Machine-learning estimates for possibly hypothetical materials (not simulated directly):

[ML-r2SCAN with HSE06's shift] amorphous silicon zirconium boron sodium oxide (Si0.46Zr0.35B0.11Na0.08O1.825) (remark: a learned potential made the glass; this method failed a lab check): predicted Tauc bandgap E_g = 5.73 eV
[ML-r2SCAN with HSE06's shift] amorphous Si51Zr49 oxide (remark: a learned potential made the glass; this method failed a lab check): predicted Tauc bandgap E_g = 5.59 eV